| compound | symmetry | method | remark | result |
|---|---|---|---|---|
| Zr$_{14.3}$Ba$_{12.8}$Si$_{10.5}$O$_{62.4}$ glass | - | ML-r2SCAN+rVV10 | a learned potential made the glass | formation energy -3.39 eV/atom |
| BaCa$_7$Mn$_2$Ti$_6$O$_{24}$ | Amm2 | ML-r2SCAN+U | - | energy of formation -3.22 eV/atom |